Values estimated by a neural network for known or invented materials (not simulated directly)

Ir3Mn (#194) | ML-r2SCAN, quasi-harmonic to first order | mean linear thermal expansion at 300 K by r2SCAN: 8.0 10⁻⁶/K
La4RuNi (#11) | ML-r2SCAN, quasi-harmonic to first order | mean linear thermal expansion at 300 K by r2SCAN: 8.9 10⁻⁶/K
La6OsO12 (#148) | ML-r2SCAN, quasi-harmonic to first order | mean linear thermal expansion at 300 K by r2SCAN: 9.2 10⁻⁶/K
Sc3Au4Zn2 (#38) | ML-r2SCAN, quasi-harmonic to first order | mean linear thermal expansion at 300 K by r2SCAN: 14.0 10⁻⁶/K